{"formula": "La2Pd5Cu2 intermetallic", "sg": "P4/mmm", "xc": "ML-r2SCAN meta-GGA", "single-crystal elastic constant C66 [GPa]": 37}